ML estimates

ML-DFT-r2SCAN predicts that amorphous Si28.5Ta7.6O40.3N23.7 (remark: a learned potential made the glass) has an estimated Eg (with band tails) of 2.35 eV.